Estimates, from a fitted model

For each compound: ML-estimated energy gap [eV]; ML-estimated melting point [K]; ML-estimated volume per atom [Å³]; ML-estimated enthalpy of formation [eV/atom]; ML-estimated high-frequency permittivity
Cu1.95Li0.05SnS3 (Cc) | 1.0, 1054, 20.1, -0.43, 9.8
tetragonal ZrGe0.95Si0.05O4 (I4_1/amd, tetragonal) | 6.1, 1977, 11.35, -2.94, 4.05
Na3ScSe3 | 2.2, 1195, 24.8, -1.51, 4.69
VCu3S3.9Se0.1 | 1.4, 1348, 19.52, -0.64, 6.5
Ho0.07Tb0.93Ni0.92Sb | 0.19, 1778, 21.2, -0.97, 15.6
GdV4HO12 | 2.7, 1197, 13.11, -2.52, 4.16
K6Tm2TaV5O21 | 3.0, 1307, 16.32, -2.76, 3.27
CaGeP2 | 1.8, 1313, 22.4, -0.66, 9.0
Ga0.92Al0.08SiTe | 1.5, 1089, 26.2, -0.35, 9.8
FeTe2IO5 | 2.7, 966, 17.48, -1.12, 4.70
Hg2PCl | 2.0, 625, 25.4, -0.35, 6.9
Au0.9B0.1SiAsS | 1.6, 1014, 20.8, -0.28, 10.0
Cd4MgSe5 | 2.2, 1443, 27.6, -0.86, 5.7
LaNbO3 | 0.8, 2272, 13.19, -3.26, 7.0
La3.2Ce0.8FeSb2S10 | 1.0, 1423, 23.2, -1.62, 7.9
hexagonal Li2GeSe3O8 (P6_3mc, hexagonal) | 5.1, 853, 13.16, -1.44, 3.29
Ba4Bi4MoS2Te10 | 0.31, 1185, 33.9, -0.89, 15.1
Sb2N3H3O9 | 3.7, 559, 11.91, -0.67, 2.92
P3La(BaO4)3 | 7.1, 1750, 14.79, -3.31, 3.00
GdLuS3 | 2.3, 1846, 22.3, -2.30, 6.8
Ge0.92Ba0.08S | 1.7, 914, 22.6, -0.48, 9.7
Ge0.1Pb0.9Se0.7S0.3 | 0.32, 1171, 27.6, -0.48, 19.0
KVS2O7 | 2.5, 894, 13.90, -1.91, 2.80
Sc2Zr1.5Hf0.5O7 | 4.8, 2395, 11.87, -3.82, 4.44